Bi2Pb2Pd5ZnSe4 (C2); ML-r2SCAN meta-GGA; bulk modulus 63 GPa
AlCuIrMg3Y3 (P-6); ML-r2SCAN meta-GGA; bulk modulus 69 GPa
Nb3Te2Br6 (P3m1); ML-r2SCAN+D4; bulk modulus 24.3 GPa
BaSr5Zn4Ge6 (R-3m); ML-r2SCAN meta-GGA; bulk modulus 46.1 GPa
Cu2CaSiSeS3 (Cm); ML-r2SCAN meta-GGA; bulk modulus 63 GPa
Mg4ZrTi4In2Pt9 (Fmmm); ML-r2SCAN meta-GGA; bulk modulus 151 GPa
Ru3Y2Ge (R-3m); ML-r2SCAN meta-GGA; bulk modulus 155 GPa
Ni2TiLaP2 (P1); ML-r2SCAN meta-GGA; bulk modulus 136 GPa
Ni5AgSb (P4/mmm); ML-r2SCAN meta-GGA; bulk modulus 151 GPa
La3CBr5 (C2/m); ML-r2SCAN+rVV10; bulk modulus 26.8 GPa
Co2CeB6 (Immm); ML-r2SCAN meta-GGA; bulk modulus 241 GPa
Lu3Zn3O (Fd-3m); ML-r2SCAN meta-GGA; bulk modulus 96 GPa